compound & method & remark & valence offset (film less substrate) [eV] \\
\hline
cubic Mg2Si(110)/tetragonal ZrO2(001) & ML-r2SCAN+rVV10 with HSE06 band edges & - & 4.63 \\
tetragonal Cu2CdSnS4(001)/tetragonal YPO4(100) & ML-r2SCAN+rVV10 with HSE06 band edges & - & 3.65 \\
Amm2 BaTiO3(010) on I-42d AgAlTe2(101) & ML-r2SCAN+rVV10 with HSE06 band edges & - & -2.90 \\
Pnma Sr2Si(001) on P31c Si3N4(10-10) & ML-r2SCAN+rVV10 with HSE06 band edges & - & 2.60 \\
cubic BaTe(100)/tetragonal ZrO2(101) & ML-r2SCAN+rVV10 with HSE06 band edges & - & 3.15 \\
tetragonal ZnF2(100)/orthorhombic HfGeTe4(010) & ML-r2SCAN+rVV10 with HSE06 band edges & - & -4.92 \\
cubic ZnSe(110)/monoclinic NdNbO4(010) & ML-r2SCAN+rVV10 with HSE06 band edges & 4f levels left out & 2.66 \\
hexagonal Zr2N2S(0001)/hexagonal LaBr3(10-10) & ML-r2SCAN+rVV10 with HSE06 band edges & - & 1.90 \\